These calculated values have been blurred a little, so none is exact.

The predicted conduction band offset ΔEc (positive if lower in WSTe) for W0.75Mo0.25S2/WSTe bilayer, using approximate r2SCAN+rVV10 with HSE06 band edges, is -1.29 eV.
Approximate hybrid DFT (HSE06) predicts the binding energy Eb (energy released on pairing) for neutral pair from neutral constituents for F_S-P_S in molybdenite (molybdenum disulphide) (#194) to be about 1.2 eV.
The value we adopt for the approximate HSE06 + spin-orbit coupling valence band offset ΔEv (positive if lower in GaSb) of the In0.8125Al0.1875P0.4375Sb0.5625–GaSb heterointerface grown on GaSb(001) is -0.42 eV.
The entry for the Ge–vacancy pair moving on the Si sublattice in C54 titanium disilicide records the approximate DFT (r2SCAN) highest solute-jump saddle-point energy Esp as about 0.55 eV.
The binding energy Eb (energy released on pairing) for n-type limit, EF = Ec obtained with approximate hybrid DFT (HSE06) for Al_Hf-La_Zr in ordered Hf0.5Zr0.5O2 (#7, ordered alloy phase) (remark: Al_Hf–La_Zr can rearrange into a lower defect) is 0.34 eV.
Approximate DFT (r2SCAN) puts the impurity segregation energy (interface minus bulk GaN) for Sn in place of Al or Ga at the interface of Al0.25Ga0.75N on GaN(0001) (0.95×10¹⁴ per cm²) at about 0.07 eV.
The approximate hybrid DFT (HSE06) number for the binding energy Eb (energy released on pairing) for neutral pair from neutral constituents of Al_Hf-Mg_Hf in ordered Hf0.5Zr0.5O2 (#7, ordered alloy phase) (remark: the host may rearrange around Al_Hf–Mg_Hf(0); the host may rearrange around Mg_Hf(0)) is about 1.31 eV.
In this work, the migration barrier for 3D diffusion for Co_i diffusion in rhombohedral LAO (charge state 0, unpaired electrons: 1) at the approximate DFT (r2SCAN) level is 1.08 eV.
The approximate DFT (r2SCAN) prediction for the highest solute-jump saddle-point energy Esp of the In–vacancy pair moving on the Al sublattice in fcc aluminum is 0.48 eV.
When the Ge0.625Si0.375–Sn0.0625Si0.9375 heterointerface grown on Si(001) is treated with approximate HSE06 + spin-orbit coupling, the valence band offset ΔEv (positive if lower in Si0.9375Sn0.0625) is 0.47 eV.
The segregation energy from bulk Si obtained with approximate DFT (r2SCAN) for the Si/Si0.75Ge0.25(001) heterostructure with Be replacing an interfacial Ge or Si atom (0.83×10¹⁴ cm⁻²) (remark: the alloy is an ordered stand-in) is about -0.19 eV.
Based on approximate hybrid DFT (HSE06), the trap depth Ec − Et (+/0) for Be on C's site next to a vacancy of C in C (Fd-3m) is estimated at 5.59 eV.
Approximate hybrid DFT (HSE06) puts the metastable trap depth Ec − Et (+/0) for Ta_Hf-H_i in ferroelectric orthorhombic hafnia at 2.4 eV.
[approximate r2SCAN+rVV10 with HSE06 band edges] The conduction band offset ΔEc (positive if lower in SrGd2O4) for a KBr(100)/SrGd2O4(001) junction (remark: 4f levels left out) is about -0.8 eV.
The approximate dielectric-dependent hybrid + spin-orbit coupling data give the conduction band offset ΔEc (positive if lower in KTa0.5Nb0.5O3) for the KNb0.5Ta0.5O3–Bi0.5Y0.5ScO3 heterointerface grown on KTa0.5Nb0.5O3(001) (remark: this method failed a lab check: barrier for electrons) as 1.67 eV.
